Machine-learning estimates, not calculations

We ran ML-predicted r²SCAN+rVV10 on Immm Ti3B4(001) on Ibam Ba2ZnSb2(110) (remark: this method failed a lab check: work of separation) and found that its work of separation per unit area is 1.01 J/m².
When hexagonal LaCu₂(101̄1) grown on tetragonal Mo₅Si₃(101) is calculated with ML-predicted r²SCAN+rVV10, the work of separation per unit area is 2.84 J/m².
When P2/c YTaO4(001) on Fm-3m NaH(100) is calculated with ML-predicted r²SCAN+rVV10, the work of separation per unit area is 0.71 J/m².
We ran ML-predicted r²SCAN+rVV10 on orthorhombic ZnO₂H₂(001) grown on cubic LiZnN(110) and found that its work of separation per unit area is 1.73 J/m².